Estimated by a model fitted to DFT

With ML-predicted HSE06, we obtain for Ca on B's site next to Si on N's site in h-BN a binding energy (positive if they attract) (Fermi level at mid-gap) of 2.29 eV.